Surrogate-model predictions

- indium monophosphide, tellurium–vacancy pair moving on the phosphorus sublattice, q=+2: ML-estimated r²SCAN migration barrier 2.61 eV
- GaAs [F-43m], W migration by the vacancy mechanism, zinc-blende, on Ga's site, paired with a vacancy of Ga, charge 0: ML-predicted HSE06 migration barrier 2.26 eV
- Al2O3 [C2/m], Co migration by the interstitial mechanism, θ-phase, charge +3: estimated r²SCAN migration barrier 1.48 eV
- monoclinic hafnium dioxide, nickel–vacancy pair moving on the hafnium sublattice, q=+2: ML-predicted r²SCAN migration barrier 3.01 eV
- aluminium nitride, interstitial chromium diffusion, q=+2: ML-predicted r²SCAN migration barrier 2.23 eV